Estimates, from a fitted model

Columns: ML-estimated forbidden gap [eV]; ML-estimated characteristic Debye temperature [kelvin]; ML-estimated atomic volume [Å^3]; ML-estimated linear expansion coefficient [10⁻⁶/K]; ML-estimated enthalpy of formation [eV/at.]
Na2Mg4Nd4O11: 5.37, 500, 12.39, 12.4, -3.2
Sc2HgSe4: 1.01, 200, 24.9, 9.3, -1.4
Ta2Mn4ZnRh2O13: 2.09, 420, 11.18, 7.7, -2.2
Nd2ZnGe2O8 (space group Cm): 4.76, 390, 13.57, 7.6, -2.7
RbFeBAs2HO9: 2.62, 370, 13.05, 11.1, -1.8
Sr2MgP2: 1.89, 320, 26.8, 13.2, -1.2
LiC0.3Ge0.7NO: 5.01, 500, 11.32, 13.5, -1.3
CdIn1.96Lu0.04Se4: 1.65, 180, 28.3, 8.2, -0.69
Rb2LiInCl6: 5.07, 210, 26.4, 34.3, -1.9
Cs6Li3Ca2Tb3Cl22: 7.11, 200, 29.1, 34.3, -2.5
EuY2ClO4: 2.85, 350, 16.04, 9.4, -3.6
Zn0.5Cd0.86Se0.5S0.14: 1.11, 200, 23.5, 15.4, -0.48
EuCu0.95Mn0.05SF: 2.26, 280, 16.82, 16.5, -2.3
ZrSe1.4S0.6: 1.24, 230, 24.4, 13.3, -1.6
CdPS0.12Se2.88: 2.32, 180, 24.7, 14.0, -0.41
BiOBr0.67I0.33: 1.95, 160, 22.2, 21.1, -1.1
Sn1.97Co0.03SO5: 3.37, 290, 14.94, 12.9, -1.6
BaGeSe3: 1.96, 180, 29.6, 15.0, -1.2
Hg0.13Cd0.87Se: 1.20, 180, 28.1, 3.5, -0.66
CuInPbS0.19Te2.81: 0.70, 160, 29.7, 12.7, -0.33
CuGa0.9In0.1S2: 2.33, 340, 19.04, 8.5, -0.73
Bi5.64In0.36Pb6O17: 2.62, 210, 17.02, 12.7, -1.2
Na0.06Ag0.94I: 2.52, 110, 32.3, 27.0, -0.36
Li3WO4F: 5.17, 400, 11.12, 20.5, -2.6
Ca2Si0.97Ge0.03: 1.36, 360, 28.0, 17.1, -0.57
CsLu5Hg4Te12: 1.04, 140, 32.8, 13.1, -1.0
Ga1.26Sb0.74Te0.3: 0.74, 250, 28.0, 7.7, -0.28
BaVCuSe: 0.77, 240, 22.5, 14.2, -0.8
Cs3PS3Se: 3.17, 130, 35.0, 31.9, -1.2
Ag2PtSn0.49Ge0.51S4: 1.46, 200, 21.2, 7.7, -0.35
HgPb2Br2O2: 2.69, 130, 23.6, 20.9, -1.0
InAs0.46P0.54: 0.89, 270, 26.4, 5.1, -0.33